These calculated values have been blurred a little, so none is exact.

Evaluating the ΔE for impurity transfer (bulk Ge → bulk Si0.5Ge0.5) for Si0.5Ge0.5 on Ge(001) with a substitutional P impurity (Ge or Si site) at the interface (1.55×10¹⁴ per cm²) (remark: the alloy is an ordered stand-in) with approximate DFT (r2SCAN) gives about -0.28 eV.
Going by approximate DFT (r2SCAN), the ΔE for impurity transfer (bulk Si → bulk Si0.75Ge0.25) for Sn in place of Ge or Si at the interface of Si0.75Ge0.25 on Si(110) (1.19×10¹⁴ per cm²) (remark: the alloy is an ordered stand-in) should be -0.04 eV.
For reference, the approximate hybrid DFT (HSE06) dopant energy in bulk AlN relative to bulk GaN for bismuth occupying the nitrogen site at the boundary between the AlN layer and the underlying GaN(0001) (2.85×10¹⁴ per cm²) is 1.85 eV.
For F (interstitial) at the boundary between the GaP layer and the underlying Si(001) (1.69×10¹⁴ per cm²), approximate DFT (r2SCAN) gives the ΔE for impurity transfer (bulk Si → bulk GaP) as 0.0 eV.
We consider bismuth replacing germanium or silicon at the interface between the Ge layer and the Si0.25Ge0.75(001) substrate (1.59×10¹⁴ per cm²) (remark: the alloy is an ordered stand-in), for which the approximate DFT (r2SCAN) dopant energy in bulk Ge relative to bulk Si0.25Ge0.75 is about -0.1 eV.
Note that the approximate DFT (r2SCAN) dopant energy in bulk In0.5Ga0.5As relative to bulk InP for Sb in place of As or P at the interface of In0.5Ga0.5As on InP(001) (1.43×10¹⁴ per cm²) is 0.0 eV.
The approximate hybrid DFT (HSE06) number for the dopant energy in bulk In0.25Ga0.75As relative to bulk GaAs of oxygen occupying the arsenic site at the boundary between the In0.25Ga0.75As layer and the underlying GaAs(001) (1.56×10¹⁴ per cm²) is about -0.3 eV.
In the case of Na as an interstitial at the interface of Si0.5Ge0.5 on Ge(001) (1.55×10¹⁴ per cm²) (remark: the alloy is an ordered stand-in), the ΔE for impurity transfer (bulk Ge → bulk Si0.5Ge0.5) from approximate DFT (r2SCAN) is 0.0 eV.
Q: What is the approximate DFT (r2SCAN) ΔE for impurity transfer (bulk Si → bulk Si0.5Ge0.5) for S in place of Ge or Si at the interface of Si0.5Ge0.5 on Si(111) (1.95×10¹⁴ per cm²) (remark: the alloy is an ordered stand-in)? A: 0.16 eV.
Approximate hybrid DFT (HSE06) puts the dopant energy in bulk In0.5Al0.5P relative to bulk In0.5Ga0.5P for Sb in place of P at the interface of In0.5Al0.5P on In0.5Ga0.5P(001) (1.55×10¹⁴ per cm²) at 0.01 eV.
What does approximate DFT (r2SCAN) give for the dopant energy in bulk In0.5Ga0.5As relative to bulk InP of S replacing As or P at the interface of In0.5Ga0.5As grown on InP(001) (1.43×10¹⁴ per cm²)? -0.02 eV.
This section concerns H (interstitial) at the boundary between the Si0.5Ge0.5 layer and the underlying Si(110) (1.19×10¹⁴ per cm²) (remark: the alloy is an ordered stand-in), whose ΔE for impurity transfer (bulk Si → bulk Si0.5Ge0.5) in approximate DFT (r2SCAN) is about 0.05 eV.
Turning to the H interstitial at the interface between Ge and the Si(111) substrate (1.95×10¹⁴ per cm²), the approximate hybrid DFT (HSE06) partition energy ΔE_part (in Ge relative to in Si) amounts to -0.01 eV.
The approximate DFT (r2SCAN) value of the dopant energy in bulk In0.5Al0.5As relative to bulk In0.5Ga0.5As for nitrogen occupying the arsenic site at the boundary between the In0.5Al0.5As layer and the underlying In0.5Ga0.5As(001) (1.44×10¹⁴ per cm²) is -0.74 eV.
The approximate DFT (r2SCAN) functional places the dopant energy in bulk In0.25Ga0.75As relative to bulk GaAs for carbon occupying the arsenic site at the boundary between the In0.25Ga0.75As layer and the underlying GaAs(001) (1.56×10¹⁴ per cm²) at about -0.1 eV.
The short answer is that the approximate DFT (r2SCAN) ΔE for impurity transfer (bulk Ge → bulk GaAs) for F as an interstitial at the interface of GaAs on Ge(001) (1.55×10¹⁴ per cm²) is -0.38 eV.
